# Learned estimates of DFT results for known or invented materials

La2HfO5 (Pnma) | ML-DFT-r2SCAN | Poisson ratio: 0.314
La12Cu5In (Immm) | ML-DFT-r2SCAN | Poisson ratio: 0.325
YZr2Al4 (I4/mmm) | ML-DFT-r2SCAN | lowest plasma frequency: 3.30 eV
Tl2CoCrSe4 (Fddd) | ML-r2SCAN+rVV10 | cohesive energy: 3.48 eV/atom
Ba5SrO6 (C2/m), Li on Sr's site, in the growth that favours it most | ML-r2SCAN with HSE06 band edges (remark: further charges may be stable) | formation energy with Fermi level at valence band top (charge -1): 2.30 eV
melt-quenched amorphous 40.5La2O3-31.9Al2O3-27.6TiO2 (mol%) | ML-r2SCAN+rVV10 (remark: a learned potential made the glass) | mean coordination of the cations: 5.76
Ti2NbB6 (P6/mmm) | ML-DFT-r2SCAN | unscreened plasma energy of free electrons: 6.11 eV
MgY2HfS6 (R3) | ML-r2SCAN shifted to the HSE06 gap | birefringence at 589 nm: 0.0238
Mg4Te3O (Pmm2) | ML-r2SCAN+rVV10 | mean phonon frequency: 199 cm-1
SrNb2Al4 (P4_2/mnm) | ML-DFT-r2SCAN (remark: probably metallic, and in good metals electrons carry most of the heat) | minimum lattice thermal conductivity: 0.97 W/(m K)
La2YNi6Pd14Pt7 (I4/mmm) | ML-DFT-r2SCAN | reflectance (633 nm): 59.4 %
KRb2VCl5 (Immm) | ML-DFT-HSE06 | predicted least direct gap: 4.01 eV
TaNi12Si3 (Im-3m) | ML-DFT-r2SCAN | wavelength (dip in reflectance): 476 nm
CaNbRuGe2 (I-4m2) | ML-DFT-r2SCAN | permittivity at 633 nm (ε2): 19.7
FNi2Ga3 (P6/mmm) | ML-DFT-r2SCAN | interband ε2 (1 eV): 17.6
YbBi(BO3)2 (R-3) | ML-r2SCAN+U | magnetic moment: 0.031 μB per atom